{"formula": "Y3U2Al6Ru2", "sg": "P-62m", "xc": "ML-r2SCAN", "predicted bandgap [eV]": 0.00}
{"formula": "1L-BiOCl contacted by Ca2N", "xc": "ML-r2SCAN+rVV10 with HSE06 band edges", "remark": "this method failed a lab check", "n-type SBH [eV]": -0.35}